crystal; theory; remark; dens. [g cm⁻³]
melt-quenched amorphous (MgO)0.71(TiO2)0.29; ML-r2SCAN+rVV10; a learned potential made the glass; 3.3